# Predictions of a model fitted to DFT

With ML-r2SCAN+rVV10 with HSE06 band edges, we obtain for single-layer h-BN supported on Bi(0001) (remark: this method failed a lab check) an n-type SBH of 2.83 eV. With ML-r2SCAN+rVV10 with HSE06 band edges, we obtain for single-layer BiOBr supported on Ti₂CCl₂ (remark: this method failed a lab check) an n-type SBH of -0.09 eV. With ML-r2SCAN+rVV10 with HSE06 band edges, we obtain for single-layer Bi₂Se₃ supported on Mg(0001) (remark: this method failed a lab check) an n-type SBH of -0.87 eV. With ML-r2SCAN+rVV10 with HSE06 band edges, we obtain for single-layer SnSe supported on CoSi₂(111) (remark: this method failed a lab check) an n-type SBH of 1.02 eV. With ML-r2SCAN+rVV10 with HSE06 band edges, we obtain for single-layer BiOBr supported on Sn(101) (remark: this method failed a lab check) an n-type SBH of -0.35 eV. Calculations on single-layer h-BN supported on Fe(100) with ML-r2SCAN+rVV10 with HSE06 band edges (remark: this method failed a lab check) yield an n-type SBH of 1.81 eV. Calculations on single-layer MoSSe (Se side down) supported on Ta₂Se with ML-r2SCAN+rVV10 with HSE06 band edges (remark: this method failed a lab check) yield an n-type SBH of 0.41 eV. Calculations on monolayer MoSSe (S side down) on MoSi2(110) with ML-r2SCAN+rVV10 with HSE06 band edges (remark: this method failed a lab check) yield an n-type SBH of 0.38 eV. Calculations on single-layer PtTe₂ supported on Re(10-10) with ML-r2SCAN+rVV10 with HSE06 band edges (remark: this method failed a lab check) yield an n-type SBH of 1.15 eV. Calculations on single-layer PbI₂ supported on Tl(10-10) with ML-r2SCAN+rVV10 with HSE06 band edges (remark: this method failed a lab check) yield an n-type SBH of -0.39 eV. With ML-r2SCAN+rVV10 with HSE06 band edges, we obtain for single-layer ZrSe₂ supported on PtTe (remark: this method failed a lab check) an n-type SBH of 0.24 eV. Calculations on single-layer HfS₂ supported on NiAl(110) with ML-r2SCAN+rVV10 with HSE06 band edges (remark: this method failed a lab check) yield an n-type SBH of 0.31 eV.